Machine-learning estimates, not calculations

polar orthorhombic HfO2, W at a Hf site next to an O vacancy
functional: estimated HSE06
binding energy of the complex formed via W_Hf(-1) + v_O(0) → W_Hf–v_O(-1): 1.11 eV

4H-SiC, Co replacing a Si atom paired with Ti in place of one Si atom
functional: ML-estimated HSE06
binding energy for E_F pinned at the valence band's top: 0.2 eV